Machine-learning estimates, not calculations

WC-type ZrTe(10-10)/cubic BaSe(100) by ML-estimated r2SCAN+rVV10 (remark: this method failed a lab check: work of separation) => interfacial work of separation 0.3 J m-2